These notes report only estimates from a machine-learned model of what the named methods would give, not calculations or measurements. Some random noise has been added.

The table lists the ML-HSE binding energy of the complex (neutral pair from neutral constituents, positive if bound) for As on C's site next to Sb on C's site in 3C-SiC (F-43m) as 0.15 eV.
With the ML-HSE functional, the association energy (neutral pair from neutral constituents, energy released on pairing) for a Te–Sb defect pair (Te(O)–Sb(O)) in rutile SnO2 (P42/mnm, no. 136) works out to about 0.81 eV.
At the ML-HSE level, the binding energy for neutral defects (> 0 is attractive) for Sb on N's site next to Te on O's site in Si2N2O (Cmc21) is about 0.51 eV.
Note on the Au–Si complex (Au_i–Si_O) in tetragonal GeO2: pair binding energy (energy cost of separating the pair) for neutral defects with ML-HSE is about 2.6 eV.
We report the ML-HSE binding energy (positive if they attract) (between neutral defects) for Cr in an interstitial position complexed with vanadium in an interstitial position in h-BN as about 1.83 eV.
For a system consisting of the vacancy-Nb pair (V_O–Nbᵢ) in zircon (ZrSiO₄), the ML-HSE binding energy of the complex for neutral pair from neutral constituents (> 0 is attractive) is 3.11 eV.
